Within ML-r2SCAN, the MoN/ZnO(0001) interface is found to have an areal energy density of the interface of -2.19 J m-2.
Within ML-r2SCAN, the Lu/GaAs(001) interface is found to have an areal energy density of the interface of -3.33 J m-2.
the ScZn12/SiGe(001) interface was studied in ML-r2SCAN, where its areal energy density of the interface equals 0.80 J m-2.
Within ML-r2SCAN, the NiAl/Si(111) interface, with interfacial Ti is found to have an areal energy density of the interface of 0.51 J m-2.
the AuZn/Si(110) interface was studied in ML-r2SCAN, where its areal energy density of the interface equals 0.77 J m-2.
Within ML-r2SCAN, the ZrSi/InAlAs2(110) interface is found to have an areal energy density of the interface of 0.78 J m-2.
the CaBi2/AlAs(110) interface was studied in ML-r2SCAN, where its areal energy density of the interface equals 0.11 J m-2.
Within ML-r2SCAN, the Cd/c-BN(110) interface is found to have an areal energy density of the interface of 3.38 J m-2.